Calculated results with some random noise added

Q: What does approximate r2SCAN meta-GGA give for migration of the Ga_Sn–V_Sn pair in rutile SnO2 (q=-5) (remark: r2SCAN's barrier changed by -0.32 eV from the smaller supercell to the larger, so it may not be converged in the cell's size; The guest and the vacancy have formal charges of one sign, so they may repel, and be kept together only by the definition)?
A: The migration energy (E_m) parallel to [0 0 1] is 2.18 eV.

Q: What does approximate HSE06 hybrid DFT give for Mo_i diffusion in wurtzite ZnO (q=+3, unpaired electrons: 3) (remark: In r2SCAN a form with the displaced host atom further from the guest, or the host further rearranged, lies up to 0.2 eV below the lowest compact form)?
A: The migration barrier in the (0 0 1) plane is 0.93 eV.